| compound | space group | theory | electrical resistivity at 300 K [uOhm cm] |
|---|---|---|---|
| Hf5 N8 Rh8 Sc5 Zr6 | R3m | ML-r²SCAN | 62 |
| Pd3Se2 | Cmcm | ML-r²SCAN | 57 |
| Ga2 Ir1 Y1 | Cmcm | ML-r²SCAN | 33 |
| Co15 N3 Pt2 Rh5 | Cm | ML-GGA-PBEsol | 43 |
| Au2 O23 Re6 Ru4 | P-6m2 | ML-GGA-PBEsol | 36 |
| Ba6 Cd1 In11 Mg4 | P4/m | ML-r²SCAN | 70 |
| Fe1 Ga4 Rh1 Y2 | Amm2 | ML-GGA-PBEsol | 71 |
| La6 Mg1 S8 | Fm-3m | ML-r²SCAN | 32 |